{"formula": "rhombohedral CdHgSeTe", "sg": "R3m, #160", "case": "Ag on the Cd site", "xc": "ML-HSE06", "remark": "further charges may be stable", "transition level above valence band (0/-1) [eV]": 0.02}
{"formula": "tetragonal As2CdGe", "sg": "I-42d, #122", "case": "Ga on the Ge site", "xc": "ML-r2SCAN+rVV10 with HSE06 band edges", "remark": "further charges may be stable", "transition level above valence band (0/-1) [eV]": 0.00}
{"formula": "trigonal NpSe5U", "sg": "P-3m1, #164", "case": "N on the Se site", "xc": "ML-DD-RSH-CAM", "remark": "further charges may be stable", "transition level above valence band (0/-1) [eV]": 0.44}
{"formula": "monoclinic La2O3", "sg": "C2/m, #12", "case": "vanadium on the La site", "xc": "ML-r2SCAN with HSE06 band edges", "remark": "further charges may be stable", "transition level above valence band (0/-1) [eV]": 3.83}